Rough figures, taken from calculations and perturbed at random.

Q: What is the approximate r²SCAN segregation energy at the deepest site for Mg solute in Au at 900 K? A: -0.21 eV.
Applied to diffusion of tungsten-site gold via tungsten vacancies in bcc W (Im-3m), approximate r²SCAN gives the solute-vacancy binding energy (positive if they attract) as 0.9 eV.
Approximate HSE06+SOC | a Sn0.125Si0.875/Ge heterostructure, coherently strained to (110)-oriented Si0.5Ge0.5 | electron barrier from the first layer into the second | about 0.3 eV
As for I4/mmm In(101) on Pnma GeSe(100) (remark: this method failed a lab check: work of separation), the work of separation with approximate r2SCAN+rVV10 comes out at 0.4 J/m².
The approximate r²SCAN binding energy (positive if they attract) (Si_B(0) + v_B(-2) → Si_B–v_B(-2)) for the Si(B)–Vac(B) pair in h-BN (remark: v_B can rearrange into a lower defect) is about 2.46 eV.
As for a film of PtSi on Si (110), with segregated Pd (remark: this method failed its lab check), the hole barrier with approximate r2SCAN with HSE06 band edges comes out at -0.38 eV.
